# A fitted model's guesses for materials that may not exist (not calculations)

When the Pd(001)/Ca-ended orthorhombic perovskite-type CaZrO₃(010) interface is calculated with ML-r2SCAN+rVV10 with HSE06 band edges, the electron barrier is 2.64 eV.
We ran ML-r2SCAN+rVV10 with HSE06 band edges on the Cu(001)/rutile-type MgF₂(100) interface and found that its electron barrier is 2.56 eV.
We ran ML-r2SCAN+rVV10 with HSE06 band edges on the NiAl(110)/orthorhombic perovskite-type LaInO₃(010) interface and found that its electron barrier is 1.55 eV.
When Sn(100) on Al2SiO5(001) (andalusite structure) is calculated with ML-r2SCAN+rVV10 with HSE06 band edges, the electron barrier is 3.49 eV.
We ran ML-r2SCAN+rVV10 with HSE06 band edges on the CuPd(110)/γ-LiAlO2-type LiAlO₂(100) interface and found that its electron barrier is 2.71 eV.
We ran ML-r2SCAN+rVV10 with HSE06 band edges on the Ta(110)/orthorhombic perovskite-type LaInO₃(010) interface and found that its electron barrier is 0.92 eV.
When Cd(0001) on SrF2(111) (fluorite structure) is calculated with ML-r2SCAN+rVV10 with HSE06 band edges, the electron barrier is 3.25 eV.
When the Sn(100)/Si₃N₄(101̄0) (α-silicon nitride type) interface is calculated with ML-r2SCAN+rVV10 with HSE06 band edges, the electron barrier is 3.97 eV.
When the Cu₃Au(111)/Ca-ended orthorhombic perovskite-type CaTiO₃(010) interface is calculated with ML-r2SCAN+rVV10 with HSE06 band edges, the electron barrier is 1.29 eV.
We ran ML-r2SCAN+rVV10 with HSE06 band edges on the Al(001)/monazite-type LaPO₄(001) interface and found that its electron barrier is 2.59 eV.
When the Bi(0001)/spinel-type MgAl₂O₄(001) interface is calculated with ML-r2SCAN+rVV10 with HSE06 band edges, the electron barrier is 3.47 eV.
We ran ML-r2SCAN+rVV10 with HSE06 band edges on the TiN(001)/zabuyelite-type Li₂CO₃(001) interface and found that its electron barrier is 2.00 eV.